# Values estimated by a neural network for known or invented materials

At the ML-HSE06 level, the (0001) surface of FeAlF6 (R-3) (from the bulk band edges) shows an E_vac − E_VBM of 12.06 eV.

According to ML-r2SCAN, hexagonal LiBa₂BiS (#194) has a formation energy from the elements of -1.58 eV/atom.

According to ML-RPBE, the (11-20) surface of Sr2In16Bi2IrPt (P3m1) has an E_ads of OH (RPBE) of -0.53 eV.

According to ML-r2SCAN, B2O3NH3 (R3) (at 300 K) has a lattice thermal conductivity κ_pure of isotopically pure material of 9.6 W m-1 K-1.